Machine-learning estimates for materials that may not exist (not simulated directly).

FeZrSb6 in C2/m, Sb_i migration, path: the easiest; ML-r2SCAN+rVV10 on a learned potential's paths; E_m 0.65 eV
RuTa2 in Immm; ML-DFT-r2SCAN; rigidity modulus 90 GPa
Cd3PI3 in Cmc21; ML-DD-RSH-CAM with spin-orbit coupling; predicted band-gap energy 2.86 eV
Cs2TeO3 in P2/m; ML-r2SCAN+rVV10; predicted band-gap energy 3.79 eV
TiOs on SiGe(001); ML-r2SCAN with HSE06 band edges (remark: this method failed a lab check); n-type SBH 0.52 eV
tetragonal Ba2ZnN2 (001)/cubic RuSi (100); ML-r2SCAN+rVV10 (remark: this method failed a lab check); work per unit area to separate the interface into two free surfaces 1.94 J m-2
In0.375Ga0.625As/In0.3125Al0.6875As0.75P0.25 on In0.25Ga0.75As(001); ML-HSE06 + spin-orbit coupling (remark: this method failed a lab check); conduction band lineup (In0.3125Al0.6875As0.75P0.25 measured from In0.375Ga0.625As) 0.69 eV
MgAu on Ga2AsSb(001); ML-DFT-r2SCAN; energy per unit interface area 0.62 J m-2
amorphous Al0.6Ti0.4O1.7 on monolayer WS2; ML-r2SCAN with hybrid band edges (remark: a learned potential made the glass; this method failed a lab check); CBO (Al0.6Ti0.4O1.7 relative to WS2) 0.77 eV
cubic BaZrO3 (110)/rhombohedral Al2O3 (11-23); ML-r2SCAN+rVV10 (remark: this method failed a lab check); work per unit area to separate the interface into two free surfaces 2.07 J m-2
K2PtH4 in P42/mnm; ML-DFT-r2SCAN; static dielectric constant 5.38
Ru8Co3Au(112) in I4/mmm; ML-DFT-r2SCAN; workfunction 4.74 eV
Sc2S3 in Fddd, S vacancy migration, ion charge: -2, path: the easiest; ML-HSE06 on a learned potential's paths; E_m 1.66 eV
Y2RuCu3Ga4 in P-4m2; ML-DFT-r2SCAN; rigidity modulus 48.6 GPa
a-W45B45Hf10; ML-DFT-r2SCAN (remark: a learned potential made the glass); energy of formation ΔE_f -0.09 eV/atom
CuZn (110) on a BaF2 (110) substrate; ML-r2SCAN+rVV10 (remark: this method failed a lab check); reversible work per unit area to separate the interface into two free surfaces 0.39 J m-2
Zr5Si3 in contact with ZnO (10-10); ML-DFT-r2SCAN; energy per unit interface area -1.41 J m-2
InSb0.25As0.75/AlSb0.8125As0.1875 (substrate: InAs(001)); ML-HSE06 + spin-orbit coupling (remark: this method failed a lab check); conduction band lineup (AlAs0.1875Sb0.8125 measured from InAs0.75Sb0.25) 1.22 eV
ZrCr2 in contact with N-terminated diamond (110); ML-r2SCAN with HSE06 band edges (remark: this method failed a lab check); n-type SBH 2.83 eV
Ca8CoCu2Te6Os2 in I4mm; ML-DFT-r2SCAN; predicted band-gap energy 0.00 eV
Ni2Si on InAlP2(001); ML-DFT-r2SCAN; energy per unit interface area 1.29 J m-2
Cu (111) on a MgF2 (101) substrate; ML-r2SCAN+rVV10 (remark: this method failed a lab check); reversible work per unit area to separate the interface into two free surfaces 0.49 J m-2
orthorhombic V6Si5 (010) on rock-salt LiF (100); ML-r2SCAN+rVV10 with HSE06 band edges (remark: this method failed a lab check); n-type SBH 5.14 eV
amorphous ZnO-doped P2O5 (18.2 mol% ZnO); ML-r2SCAN+rVV10 (remark: a learned potential made the glass); density 2.66 g/cm^3